Estimated by a model fitted to DFT

Calculations on cobalt in an interstitial position adjacent to copper in an interstitial position in monoclinic HfO2 with ML-HSE06 (remark: shallow levels aren't counted) yield a (+3/+2) level relative to the valence band maximum of 2.49 eV.

With ML-estimated r²SCAN, we obtain for interstitial copper diffusion in SiC [No. 186] (4H, doubly positive) a migration barrier of 1.66 eV.